compound & symmetry & system & theory & ionization potential [eV] \\
\hline
CuLaRaO$_3$ (130) surface & Cmcm & from the bulk band edges & ML-HSE06 & 4.24 \\
TiCrAgS$_4$ (001) surface & P2 & from the bulk band edges & ML-r²SCAN+rVV10 & 4.65 \\
Al$_2$NiTe$_4$ (110) surface & P4$_1$22 & from the bulk band edges & ML-HSE06 & 5.45 \\
TiCuON (32$\bar{5}$1) surface & R3m & from the bulk band edges & ML-HSE06 & 5.28 \\
Ge$_2$ON$_2$ (21$\bar{3}$1) surface & P$\bar{6}$2m & from the bulk band edges & ML-HSE06 & 8.14 \\
Mn$_2$OBr$_2$ (001) surface & I4$_1$/amd & from the bulk band edges & ML-HSE06 & 6.66 \\
MoNaKO$_2$F$_4$ (111) surface & P4/nmm & from the bulk band edges & ML-r2SCAN & 7.25 \\
spinel zinc aluminum selenide (111) surface & - & from the bulk band edges & ML-HSE06 & 6.67 \\
distrontium diphosphate (010) surface & Cmcm & from the bulk band edges & ML-r2SCAN & 7.25 \\
CoTi2O5 & Cmcm & (110) surface, from the bulk band edges & ML-r²SCAN+U & 6.17 \\
PbS2 & C2/m & (110) surface, from the bulk band edges & ML-r²SCAN+rVV10 & 5.27 \\
CuGeBr$_3$F$_3$ (010) surface & Cmc2$_1$ & from the bulk band edges & ML-HSE06 & 8.34 \\